formula & space group & case & method & lattice thermal conductivity without isotope scattering [W/m-K] \\
\hline
tetragonal Nb$_6$Cs$_8$O$_{19}$ & No. 87 & at a temperature of 300 K & ML-r2SCAN meta-GGA & 0.46 \\